- Mn(N3)2 in Fddd, orthorhombic, (011) surface: ML-r²SCAN VBM depth below vacuum 5.7 eV
- NaSc3GeS7 in P63, hexagonal, (10-10) surface: ML-r²SCAN VBM depth below vacuum 5.7 eV